Machine-learning estimates, not calculations

formula & theory & work of separation W_sep [J/m²] \\
\hline
R-3c TeO3(0001) on Fm-3m K2Te(111) & ML-estimated r2SCAN+rVV10 & 1.02 \\